Surrogate-model predictions

Crystal & Space group & Case & Functional & Result \\
\hline
zinc-blende GaSb & F-43m & zirconium substituting for gallium beside a barium atom occupying a gallium site & ML-predicted HSE06 & binding energy for all-neutral constituents 0.98 eV \\
rutile SnO2 & - & single Li atom replacing Sn immediately neighbouring the O monovacancy & ML-HSE06 & binding energy of the complex formed via Li_Sn(-3) + v_O(+2) → Li_Sn–v_O(-1) 3.46 eV \\
cubic diamond (C) & - & nearest-neighbor pair of an extra, interstitial chlorine atom and substitutional oxygen on the carbon sublattice & ML-HSE06 & binding energy of the complex formed via O_C(-1) + Cl_i(0) → O_C–Cl_i(-1) 5.29 eV \\
wurtzite GaN & - & Ag replacing a Ga atom paired with a Ni_i interstitial & estimated HSE06 & binding energy (positive if they attract) (Ag_Ga(0) + Ni_i(+2) → Ag_Ga–Ni_i(+2)) 0.84 eV \\
zircon, ZrSiO4 & - & Ba-on-Si substitution directly beside a single F atom replacing O & ML-predicted HSE06 & binding energy (positive if they attract) (Ba_Si(+1) + F_O(+1) → Ba_Si–F_O(+2)) 1.17 eV \\
zinc-blende GaAs & - & nearest-neighbor pair of interstitial K and As at a Ga site & surrogate HSE06 & charge-neutral pair binding energy 0.37 eV \\
diamond-cubic Ge & Fd-3m & complex of N substituting for Ge and a Ge interstitial & ML-predicted HSE06 & binding energy with the Fermi level at the valence band's top 2.21 eV \\
zinc-blende CdTe & - & Mg_Cd-Nb_Cd complex & estimated HSE06 & neutral binding energy 0.01 eV \\
molybdenite (MoS2) & P63/mmc & substitutional Zn impurity at the Mo site neighboring vanadium at an interstitial site & surrogate hybrid DFT (HSE06) & binding energy (positive if they attract) (Zn_Mo(-1) + vanadium_i(+2) → Zn_Mo–vanadium_i(+1)) 1.77 eV \\
wurtzite ZnO & P63mc & complex of substitutional Na on the Zn sublattice and a Cr atom at an interstitial site & estimated HSE06 & complex binding energy with E_F at the valence band's top 1.97 eV \\
α-SnO & P4/nmm & nearest-neighbor pair of an extra, interstitial chromium atom and substitutional fluorine on the oxygen sublattice & estimated HSE06 & pair binding energy at total charge +2 -0.15 eV \\
bixbyite In2O3 & - & one Ag atom in place of a host In atom as a nearest neighbour of C substituting for O & ML-HSE06 & binding energy (positive if they attract) (Ag_In(-2) + C_O(+4) → Ag_In–C_O(+2)) 3.8 eV \\
HfZrO4 & Pc & complex of beryllium at a hafnium site and sulfur replacing an oxygen atom, an ordered alloy & ML-HSE06 & charge-neutral pair binding energy 4.36 eV \\
wurtzite AlN & - & interstitial Li beside substitutional Ga on the N sublattice & ML-predicted HSE06 & charge-conserving binding energy for Ga_N(0) + Li_i(+1) → Ga_N–Li_i(+1) 0.53 eV \\
m-HfO2 & - & K_i-O_i complex & surrogate HSE06 & pair binding energy (K_i(+1) + O_i(0) → K_i–O_i(+1)) 0.29 eV \\
theta-Al2O3 & - & single N atom replacing O in the first coordination shell of Li at a site normally held by Al & ML-HSE06 & energy released by the reaction Li_Al(0) + N_O(+2) → Li_Al–N_O(+2) 4.06 eV \\
zinc-blende ZnSe & F-43m & Ga_Zn-V_Zn complex & estimated HSE06 & binding energy (Fermi level at mid-gap) 0.88 eV \\
rutile (TiO2) & - & Re-on-Ti substitution and Ca on the Ti sublattice side by side & ML-estimated HSE06 & energy lowering upon pairing, Ca_Ti(-1) + Re_Ti(+3) → Ca_Ti–Re_Ti(+2) 0.34 eV \\
beta-Si3N4 & P63/m & extra H atom between lattice sites next to the Ga-on-Si substitution & estimated HSE06 & binding energy for Ga_Si(-1) + H_i(-1) → Ga_Si–H_i(-2) -0.46 eV \\
4H-SiC & - & Lu on Si's site next to a vacancy of C & ML-predicted HSE06 & binding energy (Fermi level at the conduction band's bottom) 2.52 eV \\
rhombohedral perovskite LaAlO3 & - & beryllium interstitial beside silicon on the lanthanum site & ML-predicted HSE06 & neutral-state association energy 2.44 eV \\
diamond cubic Si & Fd-3m & Ga on the Si site paired with Pd substituting for Si & estimated HSE06 & pair binding energy for a Fermi level at mid-gap 0.59 eV \\
alpha-quartz SiO2 & - & one N atom in an interstitial position immediately neighbouring the C_Si substitutional defect & surrogate HSE06 & complex binding energy, C_Si(0) + N_i(0) → C_Si–N_i(0) 1.27 eV \\
zinc-blende AlAs & - & complex of a N_As substitution and interstitial Al & ML-HSE06 & neutral complex dissociation energy 1.08 eV \\
monoclinic ZrO2 & P21/c & Nb at a site normally held by Zr in the first coordination shell of a single Ni interstitial & ML-estimated HSE06 & complex binding energy, Nb_Zr(+1) + Ni_i(+1) → Nb_Zr–Ni_i(+2) -0.05 eV \\
crystalline InGaZnO4, with Ga and Zn ordered in rows & - & P-on-Zn substitution and In substituting for Zn side by side & estimated HSE06 & binding energy (positive if they attract) (In_Zn(+1) + P_Zn(+1) → In_Zn–P_Zn(+2)) -0.1 eV \\
Si2N2O & Cmc21 & complex of Ga in place of one Si atom and a N atom occupying an O site & surrogate HSE06 & binding energy associated with Ga_Si(0) + N_O(+1) → Ga_Si–N_O(+1) 1.25 eV \\
sphalerite ZnTe & - & Mg_Zn-Cu_i pair & ML-predicted HSE06 & binding energy in the neutral charge state 0.12 eV \\
cuprite Cu2O & - & first-neighbour pair formed by a single Cu vacancy and the C_Cu substitutional defect & ML-estimated HSE06 & binding energy (positive if they attract) (C_Cu(0) + v_Cu(-1) → C_Cu–v_Cu(-1)) 0.53 eV \\
2H-WS2 & P63/mmc & Al replacing a W atom next to Zr in place of one W atom & estimated HSE06 & neutral binding energy 0.23 eV \\
hexagonal La2O3 & P-3m1 & nearest-neighbor pair of interstitial K and Sb at a La site & surrogate HSE06 & binding energy (positive if they attract) (between neutral defects) 1.1 eV \\
β-Ga2O3 & - & In occupying one Ga site directly beside a single Be interstitial & surrogate HSE06 & binding energy (positive if they attract) (between neutral defects) 0.19 eV \\